Surrogate-model predictions

| Crystal | Symmetry | Case | Functional | Result |
|---|---|---|---|---|
| AlN (aluminum nitride) | - | complex of C replacing Al and S replacing N | estimated HSE06 | association energy (positive if bound) for (C$_\text{Al}$–S$_\text{N}$)$^{-}$ from C$_\text{Al}^{2-}$ + S$_\text{N}^{+}$ 3.08 eV |
| zinc-blende silicon carbide | - | complex of P replacing Si and S replacing Si | ML-estimated HSE06 | association energy (positive if bound) for neutral defects 0.35 eV |
| monoclinic hafnium oxide | - | complex of Mg replacing Hf and an interstitial Fe atom | ML-estimated HSE06 | association energy (positive if bound) for (Mg$_\text{Hf}$–Fe$_\text{i}$)$^{2-}$ from Mg$_\text{Hf}^{2-}$ + Fe$_\text{i}^{0}$ 0.58 eV |
| low quartz (silica) | - | complex of Cd replacing Si and an interstitial H atom | ML-estimated HSE06 | association energy (positive if bound) for (Cd$_\text{Si}$–H$_\text{i}$)$^{+}$ from Cd$_\text{Si}^{0}$ + H$_\text{i}^{+}$ 1.39 eV |
| h-boron nitride | - | complex of a B monovacancy and an interstitial Fe atom | ML-predicted HSE06 | association energy (positive if bound) for (V$_\text{B}$–Fe$_\text{i}$)$^{0}$ from V$_\text{B}^{-}$ + Fe$_\text{i}^{+}$ 4.67 eV |
| MgO (magnesium oxide) | - | complex of Ge replacing Mg and Nb replacing Mg | ML-estimated HSE06 | association energy (positive if bound) for (Ge$_\text{Mg}$–Nb$_\text{Mg}$)$^{-}$ from Ge$_\text{Mg}^{-}$ + Nb$_\text{Mg}^{0}$ 1.15 eV |
| bixbyite In2O3 | Ia-3 | C on O's site next to interstitial vanadium (V, which isn't a vacancy) | ML-HSE06 | association energy (positive if bound) for neutral defects 1.69 eV |
| monoclinic zirconia | P2$_1$/c, #14 | complex of B replacing Zr and an interstitial Li atom | estimated HSE06 | association energy (positive if bound) for (B$_\text{Zr}$–Li$_\text{i}$)$^{3+}$ from B$_\text{Zr}^{2+}$ + Li$_\text{i}^{+}$ 0.8 eV |
| sapphire (alumina) | - | complex of W replacing Al and Zn replacing Al | ML-estimated HSE06 | association energy (positive if bound) for (W$_\text{Al}$–Zn$_\text{Al}$)$^{-}$ from W$_\text{Al}^{0}$ + Zn$_\text{Al}^{-}$ 0.08 eV |
| zircon-type hafnium silicate | - | complex of Lu replacing Hf and an interstitial Cu atom | surrogate HSE06 | association energy (positive if bound) for (Lu$_\text{Hf}$–Cu$_\text{i}$)$^{2-}$ from Lu$_\text{Hf}^{-}$ + Cu$_\text{i}^{-}$ -0.05 eV |
| zinc-blende SiGe | F-43m | F on Si's site next to Zn on Si's site, an ordered alloy | ML-predicted HSE06 | association energy (positive if bound) for neutral defects 1.91 eV |
| ZrSiO$_4$ (zirconium silicate) | I4$_1$/amd, #141 | complex of a Si monovacancy and an interstitial C atom | ML-predicted HSE06 | association energy (positive if bound) for neutral defects 7.67 eV |
| diamond (carbon) | - | complex of an interstitial H atom and an interstitial vanadium atom | ML-estimated HSE06 | association energy (positive if bound) for (H$_\text{i}$–vanadium$_\text{i}$)$^{0}$ from H$_\text{i}^{0}$ + vanadium$_\text{i}^{0}$ 3.4 eV |
| Ge (germanium) | - | complex of an interstitial H atom and an interstitial Na atom | ML-estimated HSE06 | association energy (positive if bound) for neutral defects 1.36 eV |
| ZnO (zinc oxide) | - | complex of Hf replacing Zn and Ni replacing Zn | estimated HSE06 | association energy (positive if bound) for (Hf$_\text{Zn}$–Ni$_\text{Zn}$)$^{2+}$ from Hf$_\text{Zn}^{2+}$ + Ni$_\text{Zn}^{0}$ -0.04 eV |
| β-Si3N4 | P63/m | Ge on Si's site next to P on Si's site | estimated HSE06 | association energy (positive if bound) for (Ge$_\text{Si}$–P$_\text{Si}$)$^{-}$ from Ge$_\text{Si}^{0}$ + P$_\text{Si}^{-}$ 0.29 eV |